Estimates for ideal, clean interfaces

| crystal | functional | remark | result |
|---|---|---|---|
| Ti₂GaN(0001) [P6₃/mmc] on an Y₂BiO₂(103) [I4/mmm] substrate | ML-r2SCAN+rVV10 | - | work of separation (WoS) 2.69 J m-2 |
| Bi₂Te₃(0001) [R-3m] on an Ag₂SiS₃(10-1) [P2₁/c] substrate | ML-r2SCAN+rVV10 | - | work of separation (WoS) 0.24 J m-2 |
| I4/mcm Zr2Ni(110) on Fm-3m Rb2Te(111) | ML-r2SCAN+rVV10 | this method failed a lab check: work of separation | work of separation (WoS) 0.67 J m-2 |
| RuAl(100) [Pm-3m] on a CuAlS₂(101) [I-42d] substrate | ML-r2SCAN+rVV10 | this method failed a lab check: work of separation | work of separation (WoS) 2.88 J m-2 |
| Sb₂Te₂Se(0001) [R-3m] on a MnS(100) [Fm-3m] substrate | ML-r2SCAN+rVV10 | - | work of separation (WoS) 0.39 J m-2 |
| Fm-3m Pd(111) on R-3m RbLaS2(10-14) | ML-r2SCAN+rVV10 | this method failed a lab check: work of separation | work of separation (WoS) 1.42 J m-2 |
| P6/mmm SrAg5(10-10) on P-6m2 MoP(10-11) | ML-r2SCAN+rVV10 | - | work of separation (WoS) 2.09 J m-2 |
| Fd-3m Si(100) on Ibam SiSe2(110) | ML-r2SCAN+rVV10 | - | work of separation (WoS) 0.38 J m-2 |
| Cmcm Ta3N5(001) on Pnnm OsP2(010) | ML-r2SCAN+rVV10 | - | work of separation (WoS) 1.87 J m-2 |
| PtAl(111) [P2₁3] on a MoSe₂(0001) [P6₃/mmc] substrate | ML-r2SCAN+rVV10 | this method failed a lab check: work of separation | work of separation (WoS) 0.99 J m-2 |
| ScNi₂(111) [Fd-3m] on a KDyS₂(10-14) [R-3m] substrate | ML-r2SCAN+rVV10 | this method failed a lab check: work of separation | work of separation (WoS) 1.45 J m-2 |
| W(100) [Pm-3n] on a BiVO₄(010) [C2/c] substrate | ML-r2SCAN+rVV10 | this method failed a lab check: work of separation | work of separation (WoS) 2.47 J m-2 |
| I4/mmm MoSi2(001) on P-3m1 TiTe2(0001) | ML-r2SCAN+rVV10 | - | work of separation (WoS) 0.85 J m-2 |
| P-6m2 WC(10-10) on Fdd2 Y3Ge5(011) | ML-r2SCAN+rVV10 | - | work of separation (WoS) 2.66 J m-2 |
| ZrGe(001) [Pnma] on a VNi₃(101) [I4/mmm] substrate | ML-r2SCAN+rVV10 | - | work of separation (WoS) 3.7 J m-2 |
| NbRu(101) [P4/mmm] on an YZn(111) [Pm-3m] substrate | ML-r2SCAN+rVV10 | - | work of separation (WoS) 3.29 J m-2 |
| Pt₂Si₃(0001) [P6₃/mmc] on a Ti₂GaN(0001) [P6₃/mmc] substrate | ML-r2SCAN+rVV10 | - | work of separation (WoS) 4.42 J m-2 |
| HoTl(111) [Pm-3m] on a Ta₃B₂(111) [P4/mbm] substrate | ML-r2SCAN+rVV10 | - | work of separation (WoS) 3.35 J m-2 |
| Pnma BiCuS2(001) on I4/mmm Ba3In2O6(001) | ML-r2SCAN+rVV10 | - | work of separation (WoS) 0.53 J m-2 |
| ZrB₁₂(100) [Fm-3m] on a Ti₆Ge₅(010) [Ibam] substrate | ML-r2SCAN+rVV10 | - | work of separation (WoS) 3.21 J m-2 |
| Pm-3m Ni3Si(111) on Pm-3m PrCd(111) | ML-r2SCAN+rVV10 | - | work of separation (WoS) 2.74 J m-2 |
| Pb(111) on Si2N2O(010) (sinoite structure) | ML-r2SCAN+rVV10 | this method failed its lab check | interfacial cleavage energy 0.82 J m-2 |
| Cu(001) on MoB2(01−12) (rhombohedral MoB2 structure) | ML-r2SCAN+rVV10 | this method has passed no lab check, and failed one on pairs that react | interfacial cleavage energy 3.38 J m-2 |
| FeNi₃(110) [Pm-3m] on a CdSe(11-20) [P6₃mc] substrate | ML-r2SCAN+rVV10 | this method failed a lab check: work of separation | work of separation (WoS) 1.75 J m-2 |